Crystal; Symmetry; System; Functional; Remark; Result
CuGaTeS; Cc; substitutional Si on the Ga site, growth conditions giving the lowest defect formation energy; ML-r2SCAN with HSE06 band edges; further charges may be stable; formation energy ΔE_f with the Fermi level at the center of the bandgap 0.9 eV
In2SiSe; I-42d; Se antisite on the In site, growth conditions giving the lowest defect formation energy; ML-r2SCAN with HSE06 band edges; further charges may be stable; formation energy ΔE_f with the Fermi level at the center of the bandgap 2.6 eV
SrCuAs; P6_3/mmc; As vacancy, growth conditions giving the lowest defect formation energy; ML-r2SCAN with HSE06 band edges; further charges may be stable; formation energy ΔE_f with the Fermi level at the center of the bandgap 2.5 eV
Mg2SnSiP4; I-4; substitutional Sb on the Sn site, growth conditions giving the lowest defect formation energy; ML-r2SCAN with HSE06 band edges; further charges may be stable; formation energy ΔE_f with the Fermi level at the center of the bandgap 1.0 eV
Sm3TaO4Br6; P6_3/m; O vacancy; an ML model of the study of a defect (r2SCAN, against HSE06's band edges); further charges may be stable; ΔE_f of the defect at midgap under optimal growth conditions for its formation 0.2 eV
FeAsS; P2_1/c; substitutional Co on the S site, growth conditions giving the lowest defect formation energy; ML-r2SCAN with HSE06 band edges; further charges may be stable; formation energy ΔE_f with the Fermi level at the center of the bandgap 2.4 eV
Al3AsP2; Cmc2_1; Al antisite on the As site, growth conditions giving the lowest defect formation energy; ML-r2SCAN with HSE06 band edges; further charges may be stable; formation energy ΔE_f with the Fermi level at the center of the bandgap 3.1 eV
GaAl2N3; Cm; H interstitial, growth conditions giving the lowest defect formation energy; ML-r2SCAN with HSE06 band edges; further charges may be stable; formation energy ΔE_f with the Fermi level at the center of the bandgap 2.1 eV
ZnAl2GeN4; I-42m; Sm on Ge's site; an ML model of the study of a defect (r2SCAN, against HSE06's band edges); further charges may be stable; ΔE_f of the defect at midgap under optimal growth conditions for its formation 3.9 eV
Mg2ZnS3; Cmc2_1; S antisite on the Mg site, growth conditions giving the lowest defect formation energy; ML-r2SCAN with HSE06 band edges; further charges may be stable; formation energy ΔE_f with the Fermi level at the center of the bandgap 2.1 eV
Cd2SnSiAs4; I-4; substitutional Rh on the Si site; an ML model of the study of a defect (r2SCAN+rVV10, against HSE06's band edges); further charges may be stable; ΔE_f of the defect at midgap under optimal growth conditions for its formation 2.2 eV
BaP10; Cmc2_1; substitutional Ge on the P site, growth conditions giving the lowest defect formation energy; ML-r2SCAN with HSE06 band edges; further charges may be stable; formation energy ΔE_f with the Fermi level at the center of the bandgap 0.8 eV
Cu2CdSnTeSe3; Cm; substitutional N on the Se site, growth conditions giving the lowest defect formation energy; ML-r2SCAN+rVV10 with HSE06 band edges; further charges may be stable; formation energy ΔE_f with the Fermi level at the center of the bandgap 2.9 eV
As2Te2Se; R-3m; Al interstitial; an ML model of the study of a defect (r2SCAN+rVV10, against HSE06's band edges); further charges may be stable; ΔE_f of the defect at midgap under optimal growth conditions for its formation 1.8 eV
C14H28N2O6; P-1; interstitial H, in the growth that favours it most; ML-r2SCAN with HSE06 band edges; further charges may be stable; formation energy ΔE_f with the Fermi level at the center of the bandgap 1.7 eV
Ga7BN8; Cm; Na interstitial; an ML model of the study of a defect (r2SCAN, against HSE06's band edges, with one trapped carrier's self-interaction removed); further charges may be stable; ΔE_f of the defect at midgap under optimal growth conditions for its formation 2.4 eV